Estimates, from a fitted model

# ML-estimated mean atomic volume [Å³]; ML-estimated Debye temperature [K]; ML-estimated bulk modulus [GPa]; ML-estimated highest optical phonon frequency [cm⁻¹]; ML-estimated thermal expansion coefficient [10⁻⁶ K⁻¹]
W$_3$NdTl$_2$ | 20.5, 210, 132, 250, 8.5
ZnH$_6$C$_4$SO | 10.85, 270, 12.8, 3100, 23.7
KZnBS$_3$ | 22.5, 250, 25.1, 850, 22.4
MnSe$_{0.6}$S$_{1.4}$ | 19.47, 320, 61, 430, 14.7
Mo$_{0.412}$Nb$_{1.648}$S$_3$ | 17.68, 410, 110, 430, 9.8
KSmBr$_4$ | 34.7, 140, 15.1, 180, 29.9
KZr$_2$CuH$_{11}$ | 9.83, 410, 42.4, 1900, 18.6
C8H4F2VN2 | 11.42, 320, 16.6, 3200, 22.0